Surrogate-model predictions

Q: What does ML-HSE06 give for the B_Si-S_Ge complex in zinc-blende SiGe (space group F-43m) (an ordered alloy)?
A: The binding energy (positive if they attract) (B_Si(-1) + S_Ge(+1) → B_Si–S_Ge(0)) is 0.54 eV.

Task: estimate the ML-HSE06 result for a Na_Ga substitution paired with a Ga interstitial in β-Ga2O3 (remark: shallow levels aren't counted).
Answer: ε(+3/+2) referenced to the valence band edge 0.16 eV

Q: What does ML-estimated HSE06 give for interstitial Co in the first coordination shell of substitutional Al on the Hf site in Hf0.5Zr0.5O2 in hafnia's polar orthorhombic form, with Hf and Zr in alternate (001) planes?
A: The fixed-charge binding energy (q = -1) is 0.6 eV.

Task: estimate the ML-predicted r2SCAN result for the Ti interstitial in the +4 charge state in GaN (space group P63mc) (wurtzite).
Answer: migration barrier 1.82 eV